Machine-learning estimates for real and hypothetical materials:

Crystal	Functional	Remark	Effective work function [eV]
HfMo on amorphous Al2O3	ML-r²SCAN	a learned potential made the glass; this method failed a lab check	3.72
crystalline IrNi on top of a-Al2O3, interfacial oxygen 4.5 nm⁻²	ML-r²SCAN	a learned potential made the glass; this method failed a lab check	5.79
W3Ir on top of a-HfO2, interfacial oxygen 4.5 nm⁻²	ML-r²SCAN	a learned potential made the glass; this method failed a lab check	4.46
crystalline Ta3Zr on top of a-HfO2, interfacial oxygen 4.5 nm⁻²	ML-r²SCAN	a learned potential made the glass; this method failed a lab check	3.74
crystalline WYC2 on amorphous Al2O3	ML-r²SCAN	a learned potential made the glass; this method failed a lab check	3.73
crystalline Ag3Ta on top of a-HfO2, interfacial oxygen 4.5 nm⁻²	ML-r²SCAN	a learned potential made the glass; this method failed a lab check	4.52
CdNb on top of a-HfSiO4	ML-r²SCAN	a learned potential made the glass; this method failed a lab check	3.98
crystalline AgPt on top of a-HfSiO4	ML-r²SCAN	a learned potential made the glass; this method failed a lab check	5.04
crystalline GaTi on top of a-ZrO2	ML-r²SCAN	a learned potential made the glass; this method failed a lab check	3.80
Pt3Y on top of a-HfO2	ML-r²SCAN	a learned potential made the glass; this method failed a lab check	4.35
Ir3Ru on top of a-Al2O3, interfacial oxygen 2 nm⁻²	ML-r²SCAN	a learned potential made the glass; this method failed a lab check	5.25
crystalline Tc3Ta on top of a-Al2O3	ML-r²SCAN	a learned potential made the glass; this method failed a lab check	4.37
crystalline Mo3AlC4 on top of a-HfO2, interfacial oxygen 4.5 nm⁻²	ML-r²SCAN	a learned potential made the glass; this method failed a lab check	4.13
crystalline Fe3Hf on amorphous ZrO2 with 4.5 O/nm² between them	ML-r²SCAN	a learned potential made the glass; this method failed a lab check	3.86
crystalline Ti3YC4 on top of a-Al2O3, interfacial oxygen 2 nm⁻²	ML-r²SCAN	a learned potential made the glass; this method failed a lab check	3.40
Ca3V on top of a-SiO2	ML-r²SCAN	a learned potential made the glass; this method failed a lab check	3.01